Estimates for ideal, clean interfaces

HfTe2 (0001)/Ge4As2Te7 (0001); ML-r2SCAN+rVV10 (remark: this method failed a lab check: work of separation); interfacial work of separation 0.3 J m⁻²
F-43m ZnSe(111)A on Fd-3m Ge(111); ML-r2SCAN+rVV10; interfacial work of separation 1 J m⁻²
β-Co (100)/Ta5Si3 (211); ML-r2SCAN+rVV10; interfacial work of separation 4.7 J m⁻²
TaRu (101)/LaPd3 (100); ML-r2SCAN+rVV10; interfacial work of separation 4.1 J m⁻²
YAg (111)/Cr3C (010); ML-r2SCAN+rVV10; interfacial work of separation 3.6 J m⁻²
NaRhO2 (0001)/Ac2O3 (0001); ML-r2SCAN+rVV10; interfacial work of separation 0.5 J m⁻²
β-Co (111)/Pd2Ge (11-21); ML-r2SCAN+rVV10; interfacial work of separation 3.3 J m⁻²
Re (10-11)/Sb2Te (0001); ML-r2SCAN+rVV10; interfacial work of separation 2.2 J m⁻²